monoclinic Be₂OS (space group Cm, No. 8) was studied in ML-r2SCAN, where its optical permittivity ε_opt equals 4.06.
orthorhombic Ti₂Br₃N₄O₂F₉ (space group P2₁2₁2₁, No. 19) was studied in ML-r2SCAN, where its electronic contribution to the dielectric constant from r2SCAN equals 2.76.
monoclinic calcium monoaluminate (CaAl₂O₄) (space group C2, No. 5) was studied in ML-r2SCAN, where its optical permittivity ε_opt equals 2.78.
Within ML-r2SCAN, SrLi2PtSe4 (space group I222) is found to have an electronic contribution to the dielectric constant from r2SCAN of 8.3.
Within ML-r2SCAN, NiGaTeO6 (space group P21) is found to have an electronic contribution to the dielectric constant from r2SCAN of 7.00.
monoclinic Tb₅O₁₀Pd₂F₃ (space group C2/m, No. 12) was studied in ML-HSE06, where its optical permittivity ε_opt equals 4.47.
rhombohedral MnSnF₆ (space group R3̄, No. 148) was studied in ML-r2SCAN and HSE06, where its optical permittivity ε_opt equals 2.16.
monoclinic Ta₂RbCs₃F₁₄ (space group P2₁/c, No. 14) was studied in ML-r2SCAN, where its optical permittivity ε_opt equals 2.16.
Within ML-r2SCAN, orthorhombic SbO₅As (space group P2₁2₁2₁, No. 19) is found to have an electronic contribution to the dielectric constant from r2SCAN of 3.18.
Within ML-HSE06, V6NiAu2O14 (space group R3m) is found to have an optical permittivity ε_opt of 6.79.
Within ML-r2SCAN, monoclinic AlBiB₂O₆ (space group C2/c, No. 15) is found to have an electronic contribution to the dielectric constant from r2SCAN of 3.96.
Within ML-HSE06, trigonal MnFeTeO₆ (space group P312, No. 149) is found to have an optical permittivity ε_opt of 5.43.
Within ML-HSE06, on the structure from r2SCAN+rVV10, monoclinic C₄H₆NiS₆ (space group P2₁/c, No. 14) is found to have a HSE06 electronic dielectric constant of 4.59.
orthorhombic UCuCsSe₃ (space group Cmcm, No. 63) was studied in ML-r2SCAN, where its electronic contribution to the dielectric constant from r2SCAN equals 6.46.
Within ML-r2SCAN, trigonal K₃SbNb₂La₆O₁₈ (space group P312, No. 149) is found to have an electronic contribution to the dielectric constant from r2SCAN of 3.83.
trigonal ScNaBa₂TeF₁₂ (space group P3̄1c, No. 163) was studied in ML-r2SCAN and HSE06, where its optical permittivity ε_opt equals 2.25.